formula; space group; functional; remark; result
Zr3TiCu2; P4/mmm; ML-r2SCAN; -; estimated band gap E_g 0.00 eV
Hf3Be/a-HfSiO4 gate stack, interfacial oxygen 7 nm⁻²; -; ML-r2SCAN; a learned potential made the glass; work of separation W_sep without relaxation 2.11 J/m2
amorphous SiO2/HfO2 interface modified by an oxide layer of 75 at.% Na and 25 at.% Te on a cation basis; -; ML-r2SCAN; "a learned potential made the glass; this method failed a lab check; the HfO2 is largely crystalline"; threshold voltage shift ΔV_th -1.372 V
monolayer PtSe2 supported on Re(10-10); -; ML-r2SCAN+rVV10; -; ideal work of separation (unrelaxed) 3.55 J/m2